According to ML-r2SCAN with HSE06's shift, amorphous Ge0.95Y0.05O0.573N0.935 (remark: a learned potential made the glass; this method failed a lab check) has an estimated Tauc gap of 3.21 eV. According to ML-r2SCAN with HSE06's shift, amorphous Zr57La36Al7 oxide (remark: a learned potential made the glass; this method failed a lab check) has an estimated Tauc gap of 5.25 eV. According to ML-r2SCAN with HSE06's shift, amorphous Sb15Ge10Se75 (remark: a learned potential made the glass; this method failed a lab check) has an estimated Tauc gap of 1.46 eV. At the ML-r2SCAN with HSE06's shift level, amorphous 44.1SnO2·13In2O3·26MgO·16.9ZnO (remark: a learned potential made the glass; this method failed a lab check) shows an estimated Tauc gap of 2.45 eV. At the ML-r2SCAN with HSE06's shift level, amorphous (ZrO2)0.852(P2O5)0.093(WO3)0.055 (remark: a learned potential made the glass; this method failed a lab check) shows an estimated Tauc gap of 4.73 eV. According to ML-r2SCAN with HSE06's shift, amorphous Ge28Sb8Te64 (remark: a learned potential made the glass; this method failed a lab check) has an estimated Tauc gap of 0.49 eV. According to ML-r2SCAN with HSE06's shift, amorphous Sb5P23Te50Se22 (remark: a learned potential made the glass; this method failed a lab check) has an estimated Tauc gap of 0.76 eV. According to ML-r2SCAN with HSE06's shift, amorphous 25Ta2O5·38.6ZrO2·17.9Al2O3·18.6TiO2 (remark: a learned potential made the glass; this method failed a lab check) has an estimated Tauc gap of 4.51 eV.